NaFeO2 (Cmc21), (010) surface / ML-r2SCAN meta-GGA / surface energy per unit area: 0.72 J/m2
Y6GaS4 (Cmcm) / ML-HSE06 hybrid DFT / estimated band gap: 0.00 eV